Approximate values from a learned model (not simulated directly).

With ML-r²SCAN, we obtain for amorphous Al55Zn29Pt16 oxide (remark: a learned potential made the glass) a static dielectric constant of 10.
Calculations on a-Al–Te–Lu–O–N (20.1 at.% Al, 12 at.% Te, 10.7 at.% Lu, 30.9 at.% O and 26.3 at.% N) with ML-r²SCAN (remark: a learned potential made the glass) yield a static dielectric constant of 15.
With ML-r²SCAN, we obtain for a-Zr$_{18.7}$Nb$_{8.8}$Al$_{5.2}$O$_{67.3}$ (remark: a learned potential made the glass) a static dielectric constant of 21.
With ML-r²SCAN, we obtain for amorphous B69La25Si6 oxynitride with 30% N (remark: a learned potential made the glass) a static dielectric constant of 10.